ML-DFT-r2SCAN predicts that a (110)-oriented surface of Y2ReIr intermetallic (Fm-3m, no. 225) has an E_surf of 1.36 J/m².
ML-DFT-r2SCAN gives amorphous HfSiO4 covered by crystalline HfYN2, with 2 interfacial O atoms per nm² (remark: a learned potential made the glass) an unrelaxed work of separation of 2.90 J/m².
ML-DFT-r2SCAN predicts that Lu4Zr6Ti3Sn2Au7 (P4_2/mmc, no. 131) has a K_0 of 117 GPa.
ML-r2SCAN+rVV10 gives amorphous aluminum barium titanium oxide (Ba/(Al+Ba+Ti) = 0.37, Ti/(Al+Ba+Ti) = 0.15) (remark: a learned potential made the glass) a Young's modulus (Y) of 66 GPa.
ML-r2SCAN+rVV10 gives a-As-Se-S (38 at.% Se and 7 at.% S, balance As) (remark: a learned potential made the glass) a formation energy E_f of 0.00 eV atom⁻¹.
ML-DFT-r2SCAN predicts that MgB16N16 (P1) (remark: without LO-TO splitting) has a highest-frequency Γ mode without LO–TO splitting of 1398 cm⁻¹.
ML-DFT-r2SCAN gives lanthanum hafnium niobium oxide (LaHfNbO5) (P3, no. 143) a predicted E_gap of 0.95 eV.
ML-DFT-r2SCAN gives a (111)-oriented surface of NiPd9Zn2 intermetallic (P4/mmm, no. 123) an E_surf of 1.57 J/m².
ML-r2SCAN+D3 gives a-Se-Sb-S-Si-Ge (23 at.% Sb, 19 at.% S, 15 at.% Si and 10 at.% Ge, balance Se) (remark: a learned potential made the glass) an energy of formation of -0.27 eV atom⁻¹.
ML-DFT-r2SCAN predicts that barium thorium iridium oxide (Ba2ThIrO6) (Fm-3m, no. 225) has an ω_p of 1.59 eV.
ML-DFT-r2SCAN predicts that SrZrAsP (P63mc) has an ω_p of 1.82 eV.
ML-r2SCAN+rVV10 gives Cs2Hg3Ge2S8 (P2) a hole effective mass m_h* of 1.63 mₑ.
ML-r2SCAN+rVV10 gives monolayer WS2 on Sb(01-12) an unrelaxed work of separation W_sep of 0.35 J/m².
ML-DFT-r2SCAN gives Ca18TiSb4Te15 (C2/m) an enthalpy of formation of -1.66 eV atom⁻¹.
ML-DFT-r2SCAN predicts that CaAl4IrPt intermetallic (Fd-3m, no. 227) has a K_0 of 125 GPa.
ML-r2SCAN+rVV10 gives Cs6PbI8 (R-3) a hole effective mass m_h* of 10.1 mₑ.
ML-DFT-HSE06 predicts that Zn6GaHfTiO4N5 (Cc) has an enthalpy of formation of -1.17 eV atom⁻¹.
ML-DFT-r2SCAN predicts that zirconium silver oxide (Zr4Ag2O) (Fd-3m, no. 227) (remark: without LO-TO splitting) has a highest-frequency Γ mode without LO–TO splitting of 399 cm⁻¹.
ML-DFT-r2SCAN gives CdGa4Sb4Se (R3m) a r2SCAN electronic dielectric constant of 13.3.
ML-DFT-r2SCAN gives K3TcH8 (I-42m) a conduction-band effective mass of 1.48 mₑ.
an ML model of a dielectric-dependent hybrid + SOC predicts that the junction between β-(AlxGa1−x)2O3 (x = 0.375) and β-(InxGa1−x)2O3 (x = 0.125) grown on β-Al0.5In0.25Ga1.25O3(−201) (remark: this method failed a lab check) has a conduction band discontinuity ΔE_c (positive if higher in β-In0.25Ga1.75O3) of -0.58 eV.
an ML model of a dielectric-dependent hybrid + SOC gives the junction between KNbO3 and BiScO3 grown on SrZr0.75Sn0.25O3(001) (remark: this method failed a lab check) a conduction band discontinuity ΔE_c (positive if higher in BiScO3) of 1.09 eV.
ML-r2SCAN+rVV10 gives a Cu(111) coating on TiO2(100) (rutile type) (remark: this method failed a lab check) a work of separation of 0.72 J/m².
ML-DFT-r2SCAN gives NbAlBi intermetallic (P4/nmm, no. 129) a modulus of elasticity in shear of 50 GPa.